Estimated by a model fitted to DFT

At the ML-HSE06 level, a substitutional tin impurity at the carbon site adjacent to a substitutional lithium impurity at the carbon site in 4H-silicon carbide shows a binding energy (positive if they attract) (Li_C(-3) + Sn_C(0) → Li_C–Sn_C(-3)) of 0.37 eV.
At the estimated HSE06 level, fluorine in an interstitial position adjacent to a substitutional lithium impurity at the silicon site in alpha-quartz silica shows a binding energy (positive if they attract) (between neutral defects) of 2.45 eV.
At the surrogate HSE06 level, Ti on Ga's site next to Zn on Ga's site in zinc-blende GaP [F-43m] shows a binding energy (positive if they attract) (Ti_Ga(0) + Zn_Ga(-1) → Ti_Ga–Zn_Ga(-1)) of 0.06 eV.
At the ML-estimated HSE06 level, a substitutional potassium impurity at the aluminum site adjacent to a substitutional arsenic impurity at the lanthanum site in rhombohedral lanthanum aluminate [R-3c, rhombohedral] (remark: shallow levels aren't counted) shows a transition level above valence band (+4/+3) of 0.15 eV.
At the ML-estimated HSE06 level, lithium in an interstitial position adjacent to chromium in an interstitial position in diamond cubic silicon shows a binding energy (positive if they attract) (Cr_i(0) + Li_i(+1) → Cr_i–Li_i(+1)) of 0.34 eV.
At the ML-estimated r2SCAN level, interstitial silver diffusion in wurtzite gallium nitride [P6_3mc, hexagonal] (charge state +1) shows a migration barrier of 0.79 eV.
According to estimated HSE06, a nitrogen vacancy adjacent to a substitutional indium impurity at the boron site in boron nitride (BN) [F-43m, cubic] (remark: shallow levels aren't counted) has a transition level above valence band (0/-1) of 4.15 eV.
At the surrogate HSE06 level, a substitutional phosphorus impurity at the silicon site adjacent to a substitutional gold impurity at the silicon site in zinc-blende SiGe (chemically ordered alloy) shows a binding energy (positive if they attract) (Au_Si(-2) + P_Si(+1) → Au_Si–P_Si(-1)) of 0.66 eV.
At the ML-HSE06 level, lithium in an interstitial position adjacent to a substitutional silver impurity at the hafnium site in monoclinic hafnium oxide shows a binding energy (positive if they attract) (Ag_Hf(-3) + Li_i(+1) → Ag_Hf–Li_i(-2)) of 1.61 eV.
According to ML-estimated HSE06, lithium in an interstitial position adjacent to a substitutional phosphorus impurity at the oxygen site in argutite (germanium dioxide) (remark: shallow levels aren't counted) has a transition level above valence band (+4/+2) of 0.95 eV.
At the ML-predicted HSE06 level, cobalt in an interstitial position adjacent to a substitutional molybdenum impurity at the zinc site in wurtzite zinc oxide shows a binding energy (positive if they attract) (Mo_Zn(+1) + Co_i(+1) → Mo_Zn–Co_i(+2)) of -0.43 eV.
According to ML-HSE06, nitrogen in an interstitial position adjacent to a substitutional cadmium impurity at the hafnium site in HZO (HfZrO4) [Pc, monoclinic] (chemically ordered alloy) (remark: shallow levels aren't counted) has a transition level above valence band (-1/-3) of 3.03 eV.
At the ML-predicted r2SCAN level, interstitial titanium diffusion in tetragonal zirconia [P4_2/nmc, tetragonal] (charge state 0) shows a migration barrier of 1.78 eV.
According to estimated HSE06, a substitutional nitrogen impurity at the oxygen site adjacent to a substitutional silver impurity at the zirconium site in zircon-type ZrSiO4 has a binding energy (positive if they attract) (Ag_Zr(-1) + N_O(+1) → Ag_Zr–N_O(0)) of 2.62 eV.
According to ML-HSE06, potassium in an interstitial position adjacent to a substitutional zinc impurity at the gallium site in monoclinic gallium oxide has a binding energy (positive if they attract) (between neutral defects) of 3.93 eV.
At the ML-HSE06 level, a vacancy of Al next to interstitial Li in wurtzite AlN [P63mc] shows a binding energy (positive if they attract) (v_Al(-2) + Li_i(+1) → v_Al–Li_i(-1)) of 3.2 eV.
According to ML-HSE06, P on In's site next to interstitial F in bixbyite In2O3 [Ia-3] has a binding energy (positive if they attract) (P_In(+2) + F_i(-1) → P_In–F_i(+1)) of 1.11 eV.
According to ML-predicted r2SCAN, Fe migration by the vacancy mechanism in C [Fd-3m] (diamond-cubic, on C's site, paired with a vacancy of C, charge 0) has a migration barrier of 7.82 eV.
At the ML-r2SCAN level, interstitial hafnium diffusion in cuprite cuprous oxide [Pn-3m, cubic] (charge state 0) shows a migration barrier of 0.88 eV.
At the ML-predicted HSE06 level, a substitutional strontium impurity at the gallium site adjacent to a substitutional magnesium impurity at the indium site in CuAu-I ordered InGaAs2 [P-4m2, tetragonal] (chemically ordered alloy) shows a binding energy (positive if they attract) (Fermi level at mid-gap) of -0.15 eV.
At the ML-r2SCAN level, interstitial tantalum diffusion in zinc-blende aluminum arsenide [F-43m, cubic] (charge state 0) shows a migration barrier of 1.89 eV.
According to ML-predicted HSE06, V_O-mediated S_O diffusion in rutile tin dioxide [P4_2/mnm, tetragonal] (charge state 0) has a migration barrier of 3.21 eV.
At the surrogate HSE06 level, a substitutional zinc atom adjacent to a substitutional zinc atom in diamond-cubic germanium [Fd-3m, cubic] (remark: shallow levels aren't counted) shows a transition level above valence band (-2/-3) of 0.49 eV.
At the ML-HSE06 level, a substitutional strontium impurity at the aluminum site adjacent to a substitutional rhenium impurity at the aluminum site in alpha-alumina [R-3c, rhombohedral] (remark: shallow levels aren't counted) shows a transition level above valence band (+3/+2) of 0.93 eV.